Estimates for ideal, clean interfaces

- Sr3GaN3(0001) [P6_3/m] on top of ZnO(11-20) [P6_3mc]: surrogate r2SCAN+rVV10 interfacial work of separation 1.75 J/m²
- Pm-3m ZrRh3(111) on Pa-3 PdSb2(111): surrogate r2SCAN+rVV10 interfacial work of separation 2.96 J/m²
- MnPt(101) [P4/mmm] on top of NdCd(100) [Pm-3m]: surrogate r2SCAN+rVV10 interfacial work of separation 3.01 J/m²
- BaO(100) [Fm-3m] on top of IrP3(100) [Im-3]: surrogate r2SCAN+rVV10 interfacial work of separation 1.21 J/m²